Surrogate-model predictions

Calculations on W (100) [Im-3m]/Co (100) [Fm-3m] with ML-r²SCAN+rVV10 yield a separation work of 4.85 J/m².
Calculations on TiAl (001) [P4/mmm]/TaN (10-10) [P-6m2] with ML-r²SCAN+rVV10 yield a separation work of 5.37 J/m².
Calculations on NbB (001) [Cmcm]/MgPd (110) [Pm-3m] with ML-r²SCAN+rVV10 yield a separation work of 3.12 J/m².
With ML-r²SCAN+rVV10, we obtain for ZrH2 (112) [I4/mmm]/Ti2O (10-10) [P-3m1] a separation work of 2.88 J/m².
With ML-r²SCAN+rVV10, we obtain for NbAs (001) [I4_1md]/FeNi3 (111) [Pm-3m] a separation work of 4.55 J/m².
With ML-r²SCAN+rVV10, we obtain for Fm-3m Pt(111) on Fm-3m ScS(100) a separation work of 3.21 J/m².
Calculations on I4/mmm KrF2(101) on Fd-3m Si(100) with ML-r²SCAN+rVV10 yield a separation work of 9.42 J/m².
Calculations on Li2Te (111) [Fm-3m]/PbTe (111) [Fm-3m] with ML-r²SCAN+rVV10 yield a separation work of 0.52 J/m².
With ML-r²SCAN+rVV10, we obtain for HfSi (001) [Pnma]/TiSi (210) [Pnma] a separation work of 2.32 J/m².
Calculations on Cu3Al (001) [Pmmn]/Mo2N (100) [I4_1/amd] with ML-r²SCAN+rVV10 yield a separation work of 2.96 J/m².
With ML-r²SCAN+rVV10, we obtain for Ta4AlC3 (0001) [P6_3/mmc]/Co2B (110) [I4/mcm] a separation work of 5.27 J/m².
Calculations on CsN3 (110) [I4/mcm]/ThSe2 (101) [Pnma] with ML-r²SCAN+rVV10 yield a separation work of 0.22 J/m².